Rough figures, taken from calculations and perturbed at random

Titanium replacing a hafnium atom beside magnesium replacing a hafnium atom in HfO2 (Pca21) was studied in approximate HSE06 (remark: Mg_Hf–Ti_Hf(-4) may not be converged), where its -3/-4 charge-state transition energy above the VBM equals 5.83 eV.
Within approximate HSE06, Ga on Si's site next to Si on C's site in 4H-SiC (remark: Ga_Si–Si_C can rearrange into a lower defect) is found to have a location of ε(0/-1) above the valence band edge of 1.09 eV.